Output of a DFT surrogate (not calculations)

With ML-r2SCAN+rVV10, we obtain for Sr$_3$SiO (010) [Pnma] on a SnSe (100) [Pnma] substrate, fit 2 (remark: this method failed a lab check) a work per unit area to separate the interface into two free surfaces of 1.0 J/m².